Estimated by a model fitted to DFT

crystal  functional  remark  work of separation [J/m²]
Fm-3m ZrB12 (100)/P212121 GeF2 (100)  ML-estimated r2SCAN+rVV10  this method failed a lab check: work of separation  1.09
Fm-3m Cu (111)/P-3m1 BaMg2As2 (0001)  ML-estimated r2SCAN+rVV10  this method failed a lab check: work of separation  1.44
P42/mnm RuO2 (100)/Fd-3m TiW (100) [bcc (100)]  ML-estimated r2SCAN+rVV10  -  5.56
P6/mmm MgB2 (10-10)/I4/mmm Sr4P2O (110)  ML-estimated r2SCAN+rVV10  this method failed a lab check: work of separation  1.3
Fm-3m ScS (100)/P-62m TaN (10-10)  ML-estimated r2SCAN+rVV10  -  2.55
P-3m1 CaZn2P2 (0001)/P-3m1 PtS2 (0001)  ML-estimated r2SCAN+rVV10  -  0.45
rock salt-structured NbN (110)/TiAl (101) interface  ML-estimated r2SCAN+rVV10  this method has passed no lab check, and failed one on pairs that react  3.58
La(111) on B-ended TiB2(0001) (aluminium diboride structure)  ML-estimated r2SCAN+rVV10  this method has passed no lab check, and failed one on pairs that react  4.52
Fm-3m K2Pt(110) on Cmc21 Ge2ON2(110)  ML-estimated r2SCAN+rVV10  -  1.78
Pmmn RuB2(110) on P-3m1 Ni2In3(10-10)  ML-estimated r2SCAN+rVV10  -  2.79
Pm-3m LaPd3 (100)/P63/mcm Zr5Al3C (10-10)  ML-estimated r2SCAN+rVV10  -  3.94
Pm-3m FeRh (110)/Fd-3m LaRh2 (110)  ML-estimated r2SCAN+rVV10  -  3.62
Zr-terminated 211 MAX-structured Zr2SnC (0001)/Cu (111) interface  ML-estimated r2SCAN+rVV10  this method has passed no lab check, and failed one on pairs that react  3.77
I4/mcm Ni2B (101)/Pm-3m TmTl (100)  ML-estimated r2SCAN+rVV10  -  3.8
C2/m Lu2Si2O7 (010)/P42/mnm MgF2 (101)  ML-estimated r2SCAN+rVV10  -  0.92
F-43m BP (110)/P63/mmc SrAgP (0001)  ML-estimated r2SCAN+rVV10  -  0.95
P63/mmc Re (0001)/I-42d AgAlTe2 (101)  ML-estimated r2SCAN+rVV10  this method failed a lab check: work of separation  2.14
P63/mmc AuSn (0001)/Fm-3m NiSi2 (111)  ML-estimated r2SCAN+rVV10  -  2.2
Fm-3m YN (100)/Pnma BaH2 (011)  ML-estimated r2SCAN+rVV10  -  0.74
P-6m2 TaN (10-10)/Pm-3m YbIn (100)  ML-estimated r2SCAN+rVV10  -  2.36
Fm-3m TaN (100)/P-3m1 Ge2Sb2Te5 (0001)  ML-estimated r2SCAN+rVV10  this method failed a lab check: work of separation  0.84
Hf(0001) on La2SiO5(100) (X1 oxyorthosilicate structure)  ML-estimated r2SCAN+rVV10  this method failed a lab check: a work of adhesion's change between two substrates  1.56
P63/mmc Hf(0001) on R-3m CdCl2(0001)  ML-estimated r2SCAN+rVV10  this method failed a lab check: work of separation  1.81
P4/mmm PdHg (101)/I4/mmm PbF4 (001)  ML-estimated r2SCAN+rVV10  this method failed a lab check: work of separation  1.44